Task: estimate the ML-HSE06 + spin-orbit coupling result for the CdSe/Ga0.9375In0.0625P interface, (001) orientation, at the in-plane lattice constant of GaSb (remark: this method failed a lab check).
Answer: VBM of CdSe relative to In0.0625Ga0.9375P -0.82 eV

Task: estimate the ML-HSE06 + spin-orbit coupling result for the Ge0.75Si0.25/Ge0.65625Si0.34375 interface, (001) orientation, at the in-plane lattice constant of In0.875Ga0.125As (remark: this method failed a lab check).
Answer: VBM of Si0.25Ge0.75 relative to Si0.34375Ge0.65625 0.05 eV

Q: What does ML-HSE06 + spin-orbit coupling give for the Ga0.1875In0.8125As/AlSb0.75As0.25 interface, (001) orientation, at the in-plane lattice constant of In0.75Al0.25As (remark: this method failed a lab check)?
A: The VBM of In0.8125Ga0.1875As relative to AlAs0.25Sb0.75 is -0.13 eV.

Q: What does ML-HSE06 + spin-orbit coupling give for the Ga0.75In0.25N/Ga0.0625Al0.9375N interface, (10−10) orientation, at the in-plane lattice constant of AlN (remark: this method failed a lab check)?
A: The VBM of In0.25Ga0.75N relative to Al0.9375Ga0.0625N is 1.14 eV.

Task: estimate the ML-HSE06 + spin-orbit coupling result for the GaSb0.625As0.375/In0.6875Ga0.3125As0.3125P0.6875 interface, (001) orientation, at the in-plane lattice constant of InP (remark: this method failed a lab check).
Answer: VBM of GaAs0.375Sb0.625 relative to In0.6875Ga0.3125As0.3125P0.6875 0.73 eV

Task: estimate the ML-HSE06 + spin-orbit coupling result for In0.25Al0.125Ga0.625As/AlSb on InAs(001) (remark: this method failed a lab check).
Answer: VBM of In0.25Al0.125Ga0.625As relative to AlSb -0.03 eV

Task: estimate the ML-HSE06 + spin-orbit coupling result for the In0.4375Ga0.5625As0.25P0.75/In0.5Al0.25Ga0.25P interface, (001) orientation, at the in-plane lattice constant of GaAs (remark: this method failed a lab check).
Answer: VBM of In0.4375Ga0.5625As0.25P0.75 relative to In0.5Al0.25Ga0.25P 0.31 eV

Q: What does ML-HSE06 + spin-orbit coupling give for the AlSb/Ga0.0625Al0.9375Sb interface, (001) orientation, at the in-plane lattice constant of GaSb (remark: this method failed a lab check)?
A: The VBM of AlSb relative to Al0.9375Ga0.0625Sb is -0.03 eV.

Q: What does ML-HSE06 + spin-orbit coupling give for the Cd0.8125Zn0.1875Se/Hg0.25Zn0.75Se0.1875Te0.8125 interface, (001) orientation, at the in-plane lattice constant of GaAs (remark: this method failed a lab check)?
A: The VBM of Zn0.1875Cd0.8125Se relative to Hg0.25Zn0.75Se0.1875Te0.8125 is -1.03 eV.

Task: estimate the ML-HSE06 + spin-orbit coupling result for the In0.3125Al0.6875As0.5Sb0.5/Zn0.3125Hg0.6875Se interface, (001) orientation, at the in-plane lattice constant of InP (remark: this method failed a lab check).
Answer: VBM of In0.3125Al0.6875As0.5Sb0.5 relative to Hg0.6875Zn0.3125Se 0.50 eV

Task: estimate the ML-HSE06 + spin-orbit coupling result for Al0.875Ga0.125As0.625Sb0.375/In0.3125Ga0.6875As on GaAs(110) (remark: this method failed a lab check).
Answer: VBM of Al0.875Ga0.125As0.625Sb0.375 relative to In0.3125Ga0.6875As 0.03 eV

Task: estimate the ML-HSE06 + spin-orbit coupling result for the Si0.125Ge0.75Sn0.125/Ge0.46875Si0.53125 interface, (001) orientation, at the in-plane lattice constant of GaAs (remark: this method failed a lab check).
Answer: VBM of Si0.125Ge0.75Sn0.125 relative to Si0.53125Ge0.46875 0.51 eV

Q: What does ML-HSE06 + spin-orbit coupling give for InP/Zn0.375Mg0.625Te on InP(001) (remark: this method failed a lab check)?
A: The VBM of InP relative to Zn0.375Mg0.625Te is -0.22 eV.

Task: estimate the ML-HSE06 + spin-orbit coupling result for the GaP0.375As0.625/Ga0.625Al0.375As interface, (110) orientation, at the in-plane lattice constant of GaAs (remark: this method failed a lab check).
Answer: VBM of GaAs0.625P0.375 relative to Al0.375Ga0.625As 0.09 eV

Q: What does ML-HSE06 + spin-orbit coupling give for In0.8125Al0.1875As/GaP on GaAs(001) (remark: this method failed a lab check)?
A: The VBM of In0.8125Al0.1875As relative to GaP is 0.47 eV.

Task: estimate the ML-HSE06 + spin-orbit coupling result for the AlP/AlP0.6875As0.3125 interface, (001) orientation, at the in-plane lattice constant of GaAs (remark: this method failed a lab check).
Answer: VBM of AlP relative to AlAs0.3125P0.6875 -0.13 eV

Q: What does ML-HSE06 + spin-orbit coupling give for the Ge0.40625Si0.59375/In0.4375Ga0.5625As0.3125P0.6875 interface, (001) orientation, at the in-plane lattice constant of Si0.75Ge0.25 (remark: this method failed a lab check)?
A: The VBM of Si0.59375Ge0.40625 relative to In0.4375Ga0.5625As0.3125P0.6875 is 0.14 eV.

Q: What does ML-HSE06 + spin-orbit coupling give for the MgTe0.25S0.75/MgSe interface, (001) orientation, at the in-plane lattice constant of InP (remark: this method failed a lab check)?
A: The VBM of MgS0.75Te0.25 relative to MgSe is 0.61 eV.

Task: estimate the ML-HSE06 + spin-orbit coupling result for the Cd0.5Zn0.5Se/Zn0.9375Hg0.0625Te interface, (001) orientation, at the in-plane lattice constant of Zn0.25Cd0.75Se (remark: this method failed a lab check).
Answer: VBM of Zn0.5Cd0.5Se relative to Hg0.0625Zn0.9375Te -0.90 eV

Task: estimate the ML-HSE06 + spin-orbit coupling result for InP/Al0.25Ga0.75As on In0.6875Al0.3125As(110) (remark: this method failed a lab check).
Answer: VBM of InP relative to Al0.25Ga0.75As -0.44 eV

Q: What does ML-HSE06 + spin-orbit coupling give for the Al0.6875In0.3125As/In0.25Al0.75As0.5625Sb0.4375 interface, (001) orientation, at the in-plane lattice constant of AlAs0.75Sb0.25 (remark: this method failed a lab check)?
A: The VBM of In0.3125Al0.6875As relative to In0.25Al0.75As0.5625Sb0.4375 is -0.58 eV.

Q: What does ML-HSE06 + spin-orbit coupling give for the Al0.875In0.125P/GaSb0.4375As0.5625 interface, (001) orientation, at the in-plane lattice constant of InP (remark: this method failed a lab check)?
A: The VBM of In0.125Al0.875P relative to GaAs0.5625Sb0.4375 is -0.97 eV.

Task: estimate the ML-HSE06 + spin-orbit coupling result for In0.5625Ga0.4375As0.9375P0.0625/In0.4375Al0.3125Ga0.25As0.25P0.75 on InP(001) (remark: this method failed a lab check).
Answer: VBM of In0.5625Ga0.4375As0.9375P0.0625 relative to In0.4375Al0.3125Ga0.25As0.25P0.75 0.30 eV

Q: What does ML-HSE06 + spin-orbit coupling give for the GaP0.375As0.625/Ge interface, (001) orientation, at the in-plane lattice constant of AlAs0.875P0.125 (remark: this method failed a lab check)?
A: The VBM of GaAs0.625P0.375 relative to Ge is -0.72 eV.

Task: estimate the ML-HSE06 + spin-orbit coupling result for the GaP/Ga0.6875Al0.3125P interface, (001) orientation, at the in-plane lattice constant of GaAs (remark: this method failed a lab check).
Answer: VBM of GaP relative to Al0.3125Ga0.6875P 0.19 eV

Q: What does ML-HSE06 + spin-orbit coupling give for In0.8125Ga0.1875As/Zn0.3125Mg0.6875Se on Ge(001) (remark: this method failed a lab check)?
A: The VBM of In0.8125Ga0.1875As relative to Zn0.3125Mg0.6875Se is 1.68 eV.

Task: estimate the ML-HSE06 + spin-orbit coupling result for the Al0.3125In0.6875As/In0.0625Al0.625Ga0.3125As0.4375Sb0.5625 interface, (001) orientation, at the in-plane lattice constant of In0.5625Al0.4375As (remark: this method failed a lab check).
Answer: VBM of In0.6875Al0.3125As relative to In0.0625Al0.625Ga0.3125As0.4375Sb0.5625 -0.33 eV

Q: What does ML-HSE06 + spin-orbit coupling give for the GaP0.5625As0.4375/Al0.9375In0.0625P interface, (001) orientation, at the in-plane lattice constant of GaAs (remark: this method failed a lab check)?
A: The VBM of GaAs0.4375P0.5625 relative to In0.0625Al0.9375P is 0.72 eV.

Q: What does ML-HSE06 + spin-orbit coupling give for the Ga0.125In0.875P/Ge0.96875Si0.03125 interface, (001) orientation, at the in-plane lattice constant of AlAs0.6875Sb0.3125 (remark: this method failed a lab check)?
A: The VBM of In0.875Ga0.125P relative to Si0.03125Ge0.96875 is -1.00 eV.

Task: estimate the ML-HSE06 + spin-orbit coupling result for the Ga0.0625Al0.9375Sb/InP0.375As0.625 interface, (001) orientation, at the in-plane lattice constant of InP (remark: this method failed a lab check).
Answer: VBM of Al0.9375Ga0.0625Sb relative to InAs0.625P0.375 0.55 eV

Task: estimate the ML-HSE06 + spin-orbit coupling result for the AlP/Al0.375Ga0.625As0.8125P0.1875 interface, (001) orientation, at the in-plane lattice constant of Al0.6875Ga0.3125P (remark: this method failed a lab check).
Answer: VBM of AlP relative to Al0.375Ga0.625As0.8125P0.1875 -0.99 eV

Task: estimate the ML-HSE06 + spin-orbit coupling result for the In0.125Al0.375Ga0.5N/In0.125Al0.8125Ga0.0625N interface, (0001) orientation, at the in-plane lattice constant of AlN (remark: this method failed a lab check).
Answer: VBM of In0.125Al0.375Ga0.5N relative to In0.125Al0.8125Ga0.0625N 0.37 eV